Estimated by a model fitted to DFT

rhombohedral IrF3(0001)/monoclinic Te2O5(001) stack
functional: ML-predicted r2SCAN+rVV10
ideal work of separation: 0.86 J m⁻²